Machine-learning estimates, not calculations

{"compound": "WC-type ZrTe(10-11)/B2 HoRh(100) interface", "method": "surrogate r2SCAN+rVV10", "work of interfacial separation [J/m^2]": 3.23}
{"compound": "tetragonal CoPt(001)/cubic BAs(110) interface", "method": "surrogate r2SCAN+rVV10", "remark": "this method failed a lab check: work of separation", "work of interfacial separation [J/m^2]": 3.29}
{"compound": "Pm-3m AuZn(100) on Pn-3m Ag2O(100)", "method": "surrogate r2SCAN+rVV10", "remark": "this method failed a lab check: work of separation", "work of interfacial separation [J/m^2]": 2.84}
{"compound": "α-Pt2Si(101)/orthorhombic CrB(111) interface", "method": "surrogate r2SCAN+rVV10", "work of interfacial separation [J/m^2]": 2.94}
{"compound": "hexagonal InGaO3(10-12)/trirutile MgSb2O6(001) interface", "method": "surrogate r2SCAN+rVV10", "work of interfacial separation [J/m^2]": 1.89}
{"compound": "cubic HfN(100)/X1-La2SiO5(010) interface", "method": "surrogate r2SCAN+rVV10", "remark": "this method failed a lab check: work of separation", "work of interfacial separation [J/m^2]": 1.28}
{"compound": "tetragonal InGaSb2(100) [zincblende (110)]/ilmenite-type CaSnO3(10-14) interface", "method": "surrogate r2SCAN+rVV10", "work of interfacial separation [J/m^2]": 0.71}
{"compound": "tetragonal CrO2(100)/1T'-MoTe2(001) interface", "method": "surrogate r2SCAN+rVV10", "work of interfacial separation [J/m^2]": 0.56}
{"compound": "Sr(111) on MoO2(100) (tugarinovite structure)", "method": "surrogate r2SCAN+rVV10", "remark": "this method has passed no lab check, and failed one on pairs that react", "work of separation (WoS) [J/m^2]": 2.13}
{"compound": "Mg(0001) on ZrO2(001) (baddeleyite structure)", "method": "surrogate r2SCAN+rVV10", "remark": "this method failed a lab check: a work of adhesion's change between two substrates", "work of separation (WoS) [J/m^2]": 1.01}
{"compound": "hexagonal NiAs(10-10)/cubic LaMg2(110) interface", "method": "surrogate r2SCAN+rVV10", "work of interfacial separation [J/m^2]": 2.8}
{"compound": "hexagonal Ru(10-11)/tetragonal Bi2O2Se(112) interface", "method": "surrogate r2SCAN+rVV10", "remark": "this method failed a lab check: work of separation", "work of interfacial separation [J/m^2]": 2.13}
{"compound": "P6/mmm TaB2(10-12) on P41212 Ti5Si4(001)", "method": "surrogate r2SCAN+rVV10", "work of interfacial separation [J/m^2]": 4.03}
{"compound": "tetragonal CaHCl(001)/cubic K2Pt(111) interface", "method": "surrogate r2SCAN+rVV10", "work of interfacial separation [J/m^2]": 0.2}
{"compound": "orthorhombic BiTi8O7(010)/trigonal Sb2Te(0001) interface", "method": "surrogate r2SCAN+rVV10", "work of interfacial separation [J/m^2]": 0.61}
{"compound": "orthorhombic CrB(111)/cubic PbS(100) interface", "method": "surrogate r2SCAN+rVV10", "remark": "this method failed a lab check: work of separation", "work of interfacial separation [J/m^2]": 1.53}
{"compound": "fluorite-type NiSi2(111)/hexagonal Mo2GaC(0001) interface", "method": "surrogate r2SCAN+rVV10", "work of interfacial separation [J/m^2]": 4.23}
{"compound": "tetragonal HfH2(112)/hexagonal MnTe(10-12) interface", "method": "surrogate r2SCAN+rVV10", "remark": "this method failed a lab check: work of separation", "work of interfacial separation [J/m^2]": 1.3}
{"compound": "Ni(001) deposited on RuB2(110) (ruthenium diboride type)", "method": "surrogate r2SCAN+rVV10", "remark": "this method has passed no lab check, and failed one on pairs that react", "work of separation (WoS) [J/m^2]": 4.52}
{"compound": "tetragonal Hf2Ge(101)/hexagonal CrSi2(10-10) interface", "method": "surrogate r2SCAN+rVV10", "remark": "this method failed a lab check: work of separation", "work of interfacial separation [J/m^2]": 4.25}
{"compound": "Fdd2 Ag2O3(010) on P-3m1 Cs2PtC2(10-10)", "method": "surrogate r2SCAN+rVV10", "work of interfacial separation [J/m^2]": 1.24}
{"compound": "cubic Cu3Au(110)/CsCl-type PrCd(110) interface", "method": "surrogate r2SCAN+rVV10", "work of interfacial separation [J/m^2]": 2.76}
{"compound": "rhombohedral AgScO2(0001)/4H SiC(0001)A interface", "method": "surrogate r2SCAN+rVV10", "work of interfacial separation [J/m^2]": 2.55}
{"compound": "orthorhombic Nb2B3(010)/fluorite-type PtIn2(111) interface", "method": "surrogate r2SCAN+rVV10", "work of interfacial separation [J/m^2]": 2.61}
{"compound": "Fm-3m Co2FeGa(100) on F-43m CdTe(100)", "method": "surrogate r2SCAN+rVV10", "remark": "this method failed a lab check: work of separation", "work of interfacial separation [J/m^2]": 1.71}
{"compound": "hexagonal Dy(0001)/cubic TaC(100) interface", "method": "surrogate r2SCAN+rVV10", "work of interfacial separation [J/m^2]": 2.88}
{"compound": "P4/mmm FePt(001) on P6/mmm CoSn(10-10)", "method": "surrogate r2SCAN+rVV10", "work of interfacial separation [J/m^2]": 3.9}
{"compound": "Fm-3m Cu(111) on P63/mmc BaAgP(10-10)", "method": "surrogate r2SCAN+rVV10", "remark": "this method failed a lab check: work of separation", "work of interfacial separation [J/m^2]": 1.17}
{"compound": "cubic Pd16S7(110)/trigonal SiTe2(01-11) interface", "method": "surrogate r2SCAN+rVV10", "work of interfacial separation [J/m^2]": 1.88}
{"compound": "Im-3m Mo(100) on I-43d Cu15Si4(100)", "method": "surrogate r2SCAN+rVV10", "work of interfacial separation [J/m^2]": 4.15}
{"compound": "α-Pt2Si(100)/rhombohedral KYS2(10-14) interface", "method": "surrogate r2SCAN+rVV10", "remark": "this method failed a lab check: work of separation", "work of interfacial separation [J/m^2]": 0.96}
{"compound": "P-AuBr(001)/orthorhombic BaCl2(100) interface", "method": "surrogate r2SCAN+rVV10", "work of interfacial separation [J/m^2]": 0.15}